A fitted model's guesses

formula, space group, system, functional, remark, result
monoclinic ZrGe2O6, C2/c, "As_Ge, in the growth limit that most favours this defect", ML-r2SCAN with HSE06 band edges, further charges may be stable, formation energy with Fermi level at valence band top (charge 0) 1.41 eV
orthorhombic Co5Ge6, Cmmm, -, ML-r²SCAN, -, mean interband ε2 from 800 to 2500 nm 24.4
orthorhombic YV4Zn2, Cmmm, -, ML-r²SCAN, -, width of hyperbolic range 0.000 eV
Zr3CoPtAuAl3, P-6, -, ML-r²SCAN, -, universal anisotropy index 0.73